Surrogate-model predictions

{"compound": "monoclinic hafnium oxide", "space_group": "#14", "system": "Hf-site Lu paired with O-site N (Lu_Hf–N_O)", "method": "estimated HSE06", "pairing energy for Lu_Hf′ + N_O•• -> (Lu_Hf–N_O)• (energy released on pairing) [eV]": 0.68}
{"compound": "4H-silicon carbide", "system": "C monovacancy paired with a Mn interstitial defect (V_C–Mn_i)", "method": "surrogate HSE06", "pairing energy for V_C• + Mn_i• -> (V_C–Mn_i)•• (energy released on pairing) [eV]": 2.32}